Estimates, from a fitted model

For each compound: ML-estimated band gap [electron volts]; ML-estimated mean atomic volume [Å³/atom]; ML-estimated shear modulus [GPa]; ML-estimated dielectric constant ε_∞
MgNa2SnS4 is 2.9 23.0 15 4.32
MgP7Si4Y (P63mc) is 1.6 19.56 44 10.2
HMgVO4 is 3.4 10.69 47 3.43
K2BaSbPSe6 is 2.1 31.0 10 5.3
Ba3Lu2(PS4)4 is 3.4 24.6 17 4.84
FeAsSe3 (R-3) is 0.77 22.7 18 11.2
ZnW0.38Mo0.62O4 is 3.5 13.04 35 3.97
Sr2Sb2Se0.09S2.91O2 is 2.2 22.8 20 6.8
Rb2SnTe3Cl3 is 1.7 34.5 7.8 4.85
Ba4TeO3 is 3.1 27.1 21 4.43
Ca0.35Mg0.65Ga2O4 is 5.0 11.94 53 3.14
SiTe0.1S1.9 is 3.1 25.1 9 4.38
CaLaNdO4 is 5.1 15.48 56 4.18
CsLu(SeO3)2 is 5.0 17.98 17 3.03
K2Mn3ZnSe8 (P212121) is 1.3 26.2 12 6.3
Mg2AsN3 is 4.0 11.85 79 4.24
NaCd4Ga5S12 is 3.0 22.9 19 5.0
NaIn0.94Nd0.06O2 is 3.9 12.42 57 3.53
Nb2Pt3S8 is 1.2 19.78 22 10.8
In0.2Ga1.8Se3 is 2.3 25.1 21 6.6
Tb3Ga5S12 is 2.6 21.6 30 5.9
Rb2NiGeTe4 is 0.57 33.9 9 8.0
Rb0.9K0.1AuI3 is 1.1 40.9 5.7 9.0
CeNiBi is 0.31 24.2 38 19.4